Machine-learning estimates, not calculations

## monoclinic HfO2, Lu_Hf-O_i pair
ML-estimated HSE06 results
stabilization energy of the pair in Lu_Hf(-1) + O_i(-2) → Lu_Hf–O_i(-3): -0.13 eV

## wurtzite GaN, complex of a single F atom replacing N and Se substituting for N at nearest-neighbour separation
estimated HSE06 results
binding energy (positive if they attract) (Fermi level at the valence band's top): -0.75 eV